Surrogate-model predictions

crystal  method  remark  work of separation W_sep [J/m^2]
Pnma Ru4Si3(010) on P63/mmc Ti(0001)  ML-predicted r2SCAN+rVV10  -  5.14
trigonal SrMg₂Sb₂ (101̄1)/cubic calcium telluride (100)  ML-predicted r2SCAN+rVV10  -  0.67
cubic SrPd₂ (100)/tetragonal zinc gallium selenide (001)  ML-predicted r2SCAN+rVV10  this method failed a lab check: work of separation  2.5
Pm-3m MgAu(110) on P6/mmm TaB2(10-12)  ML-predicted r2SCAN+rVV10  -  2.44
body-centered cubic tungsten (100)/hexagonal cobalt (101̄1)  ML-predicted r2SCAN+rVV10  -  4.96
β-Mn-type Mo₃Al₂C (110)/orthorhombic ruthenium diboride (110)  ML-predicted r2SCAN+rVV10  -  4.12
hexagonal BaAg₅ (112̄1)/inverse perovskite potassium auride oxide (100)  ML-predicted r2SCAN+rVV10  this method failed a lab check: work of separation  0.87
cubic HfW₂ (100)/monoclinic bismuth dioxide (100)  ML-predicted r2SCAN+rVV10  this method failed a lab check: work of separation  6.58
tetragonal molybdenum disilicide (001)/rhombohedral Ti₅Al₂C₃ (0001)  ML-predicted r2SCAN+rVV10  -  4.61
rhombohedral bismuth (011̄2)/monoclinic barium bismuthate (101̄)  ML-predicted r2SCAN+rVV10  this method failed a lab check: work of separation  0.92
cubic LaPd₃ (111)/hexagonal sodium arsenide (101̄0)  ML-predicted r2SCAN+rVV10  this method failed a lab check: work of separation  0.97
Imma BaAg2(011) on P-421c Pd4Se(110)  ML-predicted r2SCAN+rVV10  -  2.41